Rough figures, taken from calculations and perturbed at random

monoclinic ZrO2 (P21/c), Sc atom occupying a Zr site next to an extra, interstitial H atom | approximate HSE06 | energy of the +1/0 transition above the valence band top: 0.49 eV
monoclinic HfO2 (P21/c), first-neighbour pair formed by substitutional Ba on the Hf site and N on the O sublattice | approximate HSE06 (remark: Ba_Hf–N_O(+4) may not be converged; the host may rearrange around Ba_Hf–N_O(+3); the host may rearrange around Ba_Hf–N_O(+4)) | ε(+4/+3) above the valence band maximum: 0.74 eV
wurtzite ZnO, 1NN complex of N at a site normally held by O with the N-on-O substitution | approximate HSE06 | transition level above valence band (+2/-1): 1.6 eV
diamond cubic Si, vacancy of Si next to a vacancy of Si | approximate HSE06 (remark: at or just beyond a band edge in HSE06) | +2/+1 charge-state transition energy above the VBM: 0.34 eV
wurtzite GaN (P63mc), substitutional carbon on the nitrogen sublattice | approximate HSE06 | ε(0/-1) above the valence band maximum: 0.79 eV
β-Ga2O3, Li at an interstitial site paired with a single C atom replacing O at nearest-neighbour distance | approximate HSE06 (remark: C_O–Li_i(+5) may not be converged; the host may rearrange around C_O–Li_i(+4); the host may rearrange around C_O–Li_i(+5)) | (+5/+4) level measured from the valence band maximum: 1.72 eV
Hf0.5Zr0.5O2 in hafnia's polar orthorhombic form, with Hf and Zr in alternate (001) planes, nearest-neighbor pair of tungsten in place of one hafnium atom and nitrogen substituting for oxygen | approximate HSE06 (remark: the host may rearrange around N_O–W_Hf(+7); N_O–W_Hf(+7) may not be converged; N_O–W_Hf(+5) may not be converged; a level of N_O–W_Hf may be missing) | thermodynamic +7/+5 level above the valence band: 0.97 eV
periclase (MgO), 1NN complex of substitutional Ga on the Mg site with Sc occupying one Mg site | approximate HSE06 | +2/0 level relative to the VBM: 4.98 eV
bixbyite Sc2O3, Mg occupying one Sc site adjacent to Mg on the Sc sublattice | approximate HSE06 (remark: the host may rearrange around Mg_Sc–Mg_Sc(+2); the host may rearrange around Mg_Sc–Mg_Sc(+1)) | thermodynamic charge transition level (+2/+1) from the valence band: 0.34 eV
2H-MoS2 (P63/mmc), S monovacancy with one F atom in place of a host S atom as its nearest neighbour | approximate HSE06 (remark: at or just beyond a band edge in HSE06) | -1/-2 ionization level above the VBM: 1.34 eV
rutile SnO2, Al substituting for Sn | approximate HSE06 | +1/0 level, VBM-referenced: 0.19 eV
zinc-blende GaAs, 1NN complex of substitutional Zn on the Ga site with As at a site normally held by Ga | approximate HSE06 | transition level above valence band (+1/0): 0.7 eV